ML estimates for possibly hypothetical materials:

Within ML-r²SCAN+rVV10, the KGaTe3 (1-21) surface (P1) (from the bulk band edges) is found to have an E_vac − E_VBM of 5.00 eV. Within ML-r²SCAN, the (10-11) surface of CsBO2 (R-3c) (from the bulk band edges) is found to have an E_vac − E_VBM of 4.44 eV. the Ba2Bi2O2Se3 (001) surface (C2/m) (from the bulk band edges) was studied in ML-r²SCAN, where its E_vac − E_VBM equals 5.01 eV. the Sr3SbAs (021) surface (Pnma) (from the bulk band edges) was studied in ML-HSE06, where its E_vac − E_VBM equals 3.14 eV. the Pt2TiS6 (0001) surface (P-3m1) (from the bulk band edges) was studied in ML-HSE06, where its E_vac − E_VBM equals 6.21 eV. The (130) surface of Rb2Zn3S4 (Ibam) (from the bulk band edges) was studied in ML-HSE06, where its E_vac − E_VBM equals 5.53 eV. The (100) surface of Ba2PrV3O11 (P21/c) (from the bulk band edges) was studied in ML-HSE06 (remark: 4f levels left out), where its E_vac − E_VBM equals 7.29 eV. the KRhO2 (10-14) surface (R-3m) (from the bulk band edges) was studied in ML-HSE06, where its E_vac − E_VBM equals 3.93 eV. The (010) surface of Mn3Ta4(Br2H4)2(OH)2At8 (P-1) (from the bulk band edges) was studied in ML-r²SCAN+rVV10, where its E_vac − E_VBM equals 4.90 eV. the Mg8Sb4As9P3 (010) surface (Cm) (from the bulk band edges) was studied in ML-r²SCAN, where its E_vac − E_VBM equals 5.13 eV. The (001) surface of Rb2Cu(H2As2O7)2·2H2O (P-1) (from the bulk band edges) was studied in ML-r²SCAN, where its E_vac − E_VBM equals 6.34 eV. Within ML-HSE06, the Ga3ZrO6 (010) surface (Pnnm) (from the bulk band edges) is found to have an E_vac − E_VBM of 7.24 eV. Within ML-HSE06, the (110) surface of NiO2 (Pa-3) (from the bulk band edges) is found to have an E_vac − E_VBM of 7.86 eV. the C10H11ClO3 (31-1) surface (Cc) (from the bulk band edges) was studied in ML-r²SCAN, where its E_vac − E_VBM equals 5.90 eV. A (011) slab of barium difluoride (BaF2) (Pnma) (from the bulk band edges) was studied in ML-HSE06, where its E_vac − E_VBM equals 8.76 eV. the CuBi2O4 (20-1) surface (C2/m) (from the bulk band edges) was studied in ML-r²SCAN, where its E_vac − E_VBM equals 4.75 eV. Within ML-r²SCAN+U, the Ba2MnBr6O12 (11-20) surface (R-3) (from the bulk band edges) is found to have an E_vac − E_VBM of 6.37 eV. Within ML-r²SCAN, a (001) slab of dicalcium germanide (Ca2Ge) (Pnma) (from the bulk band edges) is found to have an E_vac − E_VBM of 2.63 eV. Within ML-r²SCAN, the (001) surface of HgTa2O6 (P42/mnm) (from the bulk band edges) is found to have an E_vac − E_VBM of 6.43 eV. The (112) surface of Rb2PdBr4 (P4/mmm) (from the bulk band edges) was studied in ML-HSE06, where its E_vac − E_VBM equals 6.49 eV. Within ML-HSE06, the (110) surface of NaHoP4O12 (P21/c) (from the bulk band edges) (remark: 4f levels left out) is found to have an E_vac − E_VBM of 9.28 eV. Within ML-HSE06, the C9H6O7Sr (10-1) surface (P-1) (from the bulk band edges) is found to have an E_vac − E_VBM of 6.73 eV. Within ML-r²SCAN, a (100) slab of trititanium tetranitride (Ti3N4) (I-43d) (from the bulk band edges) is found to have an E_vac − E_VBM of 4.12 eV. Within ML-r²SCAN, a (001) slab of sodium hyperoxide (NaO2) (Pbca) (from the bulk band edges) is found to have an E_vac − E_VBM of 4.21 eV. Within ML-HSE06, the Y2Lu3H15 (331) surface (F-43m) (from the bulk band edges) is found to have an E_vac − E_VBM of 4.97 eV. the Ba2CS4 (001) surface (Pnma) (from the bulk band edges) was studied in ML-r²SCAN, where its E_vac − E_VBM equals 4.64 eV. Within ML-r²SCAN+U, the RbPaVO4 (001) surface (Imma) (from the bulk band edges) is found to have an E_vac − E_VBM of 1.78 eV. Within ML-r²SCAN, a (111) slab of cuprite (red copper oxide) (from the bulk band edges) is found to have an E_vac − E_VBM of 4.89 eV. The (0001) surface of CaBa2As2 (P-3m1) (from the bulk band edges) was studied in ML-HSE06, where its E_vac − E_VBM equals 2.45 eV. Within ML-HSE06, the Ta8O15 (11-2) surface (P-1) (from the bulk band edges) is found to have an E_vac − E_VBM of 4.42 eV. Within ML-HSE06, the (10-10) surface of Mg5SiAs2 (R-3m) (from the bulk band edges) is found to have an E_vac − E_VBM of 3.78 eV. Within ML-r²SCAN, the Ca2SnRhO6 (101) surface (C2/m) (from the bulk band edges) is found to have an E_vac − E_VBM of 5.41 eV.